These calculated values have been blurred a little, so none is exact.

Question: For the MoSi2N4/MgAl2Se4 vdW heterojunction, what is the CBO (MoSi2N4 − MgAl2Se4) in approximate r²SCAN+rVV10 with HSE06 band edges? Answer: -0.31 eV.
[approximate r²SCAN+rVV10 with HSE06 band edges] The CBO (Mo0.25W0.75Te2 − ZrS2) for the MoxW1−xTe2 (x = 0.25)/ZrS2 vdW heterojunction (remark: unreliable, as it has next to no gap) is about 1.06 eV.
For the MoSi2N4/PtSSe vdW heterojunction, we find the approximate r²SCAN+rVV10 with HSE06 band edges CBO (MoSi2N4 − PtSSe) to be 0.72 eV.
The approximate r²SCAN+rVV10 with HSE06 band edges CBO (BiOCl − GaS) for BiOCl on GaS is -1.08 eV.
For MoTe2 on ZnPS3, the CBO (MoTe2 − ZnPS3) at the approximate r²SCAN+rVV10 with HSE06 band edges level of theory is -0.24 eV.
The approximate r²SCAN+rVV10 with HSE06 band edges CBO (WSeS − Mo0.75W0.25S2) for the WSeS/MoxW1−xS2 (x = 0.75) vdW heterojunction is about -0.3 eV.
The approximate r²SCAN+rVV10 with HSE06 band edges prediction for the CBO (SnSe2 − Mo0.5W0.5Te2) of SnSe2 on Mo0.5W0.5Te2 (remark: unreliable, as it has next to no gap) is about -0.94 eV.
[approximate r²SCAN+rVV10 with HSE06 band edges] The CBO (HfSSe − SnS2) for the HfSSe/SnS2 vdW heterojunction is about -0.33 eV.
Within approximate r²SCAN+rVV10 with HSE06 band edges, the CBO (GaS − MgPSe3) for GaS on MgPSe3 comes to about -0.2 eV.
Based on approximate r²SCAN+rVV10 with HSE06 band edges, the CBO (Mo0.25W0.75Te2 − PtSTe) for the MoxW1−xTe2 (x = 0.25)/PtSTe vdW heterojunction is estimated at 0.10 eV.
Method: approximate r²SCAN+rVV10 with HSE06 band edges; property: CBO (HfSeS − MoTeSe); structure: HfSeS on MoTeSe; value: about -0.49 eV.
With approximate r²SCAN+rVV10 with HSE06 band edges, the CBO (ZrSSe − MoSi2N4) for the ZrSSe/MoSi2N4 vdW heterojunction is about -1.30 eV.
Within approximate r²SCAN+rVV10 with HSE06 band edges, the CBO (MoSi2N4 − ZrSeS) for the MoSi2N4/ZrSeS vdW heterojunction comes to 1.0 eV.
